{"formula": "Mn4RaBaO10", "sg": "No. 137", "xc": "ML-r²SCAN+U", "mean electron mass [electron masses]": 4.0}
{"formula": "a-SiO2/a-HfO2 interface with Pa–Ga oxide interlayer (cation ratio 75:25)", "xc": "ML-r2SCAN meta-GGA", "remark": "a learned potential made the glass; this method failed a lab check; the HfO2 is largely crystalline", "threshold shift [V]": -0.133}
{"formula": "AgInS2", "sg": "I-42d", "case": "Ag and In on each other's sites, charge: 0", "xc": "ML-r²SCAN+rVV10", "energy to exchange two nearby atoms [eV]": 1.23}
{"formula": "PuCe3N6", "sg": "No. 2", "case": "cerium-on-nitrogen antisite (Ce_N), in the growth that favours it most", "xc": "ML-r²SCAN with HSE06 band edges", "remark": "further charges may be stable", "formation energy with Fermi level in mid gap [eV]": 3.69}
{"formula": "InCu2Lu (110)", "sg": "No. 225", "xc": "ML-r2SCAN meta-GGA", "surface energy [J/m²]": 1.39}
{"formula": "cubic LiBr(100) grown on tetragonal CuGaSe2(101)", "xc": "ML-r²SCAN+rVV10", "remark": "this method failed a lab check", "work of separation [J/m²]": 0.22}
{"formula": "WCrAlO6", "sg": "No. 198", "xc": "ML-r²SCAN+U", "remark": "without LO-TO splitting", "top optical phonon [cm⁻¹]": 907}
{"formula": "amorphous aluminum boron barium titanium oxide (Al0.49B0.17Ba0.17Ti0.17O1.5)", "xc": "ML-r²SCAN+rVV10", "remark": "a learned potential made the glass", "formation energy [eV/atom]": -3.16}